# Surrogate-model predictions for possibly hypothetical materials (not calculations)

UFr2O2S2 in C2/m, #12, nitrogen replacing oxygen | ML-r²SCAN with HSE06 band edges (remark: further charges may be stable) | (0/+) level relative to the valence band maximum 0.54 eV
Al2Ca4Si2O11 in C2, #5, nitrogen replacing oxygen | ML-DFT-HSE06 (remark: further charges may be stable) | (0/+) level relative to the valence band maximum 0.74 eV
tetragonal Cu2S, zinc replacing copper | ML-r²SCAN with HSE06 band edges (remark: further charges may be stable) | (0/+) level relative to the valence band maximum 1.67 eV
ZnSiO3 in Fmmm, #69, fluorine replacing oxygen | ML-r²SCAN with HSE06 band edges (remark: further charges may be stable) | (0/+) level relative to the valence band maximum 4.83 eV
calcium titanium oxide (Ca3Ti2O7) in Cmc21, #36, lanthanum replacing calcium | ML-DFT-HSE06 (remark: further charges may be stable) | (0/+) level relative to the valence band maximum 4.05 eV
Ni5B3O9F in Pnma, #62, chlorine replacing oxygen | ML-DFT-HSE06 (remark: further charges may be stable) | (0/+) level relative to the valence band maximum 3.87 eV
chalcopyrite CdSiP2, phosphorus-site vacancy | ML-DD-RSH-CAM (remark: further charges may be stable) | (0/+) level relative to the valence band maximum 0.86 eV
YGaO3 in Pnma, Zr on Y's site | ML-r²SCAN with HSE06 band edges (remark: further charges may be stable) | (0/+) level relative to the valence band maximum 5.15 eV
InGeSe3 in C2/m, I on Se's site | ML-r²SCAN+rVV10 with HSE06 band edges (remark: further charges may be stable) | (0/+) level relative to the valence band maximum 1.05 eV
barium tin oxide (Ba2SnO4) in Cmce, #64, oxygen interstitial | ML-r²SCAN with HSE06 band edges (remark: further charges may be stable) | (0/+) level relative to the valence band maximum 0.95 eV
In4Zr4Sr4As6O33 in P21, #4, zirconium interstitial | ML-r²SCAN with HSE06 band edges (remark: further charges may be stable) | (0/+) level relative to the valence band maximum 3.89 eV
InGa3N4 in P-43m, Ce on In's site | ML-r²SCAN with HSE06 band edges (remark: further charges may be stable) | (0/+) level relative to the valence band maximum 1.70 eV